Machine-learning estimates, not calculations

Pt(001) deposited on C-terminated W<sub>2</sub>C(110) (ζ-Fe2N type); ML-r2SCAN+rVV10 (remark: this method has passed no lab check, and failed one on pairs that react); ideal work of separation (W<sub>sep</sub>): 3.9 J m-2
RuAl(110) deposited on Nb-terminated NbB<sub>2</sub>(0001) (aluminium diboride type); ML-r2SCAN+rVV10 (remark: this method has passed no lab check, and failed one on pairs that react); ideal work of separation (W<sub>sep</sub>): 5.2 J m-2